Values estimated by a neural network for possibly hypothetical materials

Q: What does ML-r2SCAN meta-GGA give for Ti₂Ga₃W₆ (#12)?
A: The shear modulus is 98 GPa.

Task: estimate the ML-HSE06 hybrid DFT result for Mg₅Fe₅O₁₄ (#12).
Answer: predicted band gap 1.26 eV

Q: What does ML-HSE06 hybrid DFT give for Ra₄Mn₂TeSeO₁₂ (#194)?
A: The predicted band gap is 3.19 eV.

Task: estimate the ML-r2SCAN+rVV10 result for Ni(001) in contact with Li₂O(110) (remark: this method failed a lab check).
Answer: work of separation 1.53 J/m²

Task: estimate the ML-r2SCAN meta-GGA result for a (011)-oriented surface of Ho₂Al₃ (#43).
Answer: work function 3.58 eV

Task: estimate the ML-r2SCAN with HSE06 band edges result for substitutional chlorine on the oxygen site in ordered Sn₀.₂₅Ge₀.₇₅O₂ (#71) (remark: further charges may be stable).
Answer: transition level above valence band (+1/0) 3.24 eV

Task: estimate the ML-r2SCAN+rVV10 result for melt-quenched amorphous AgGaGeSe (atomic ratio Ag:Ga:Ge:Se = 19:7:5:69) (remark: a learned potential made the glass).
Answer: density 5.43 g/cm³

Task: estimate the ML-r2SCAN meta-GGA result for Ge₃N₄ (#176) (at 300 K).
Answer: isotopically pure lattice thermal conductivity 70 W/(m K)